The ML-estimated linear thermal expansion coefficient of ORb7 is 48.5 10⁻⁶/K at ambient temperature.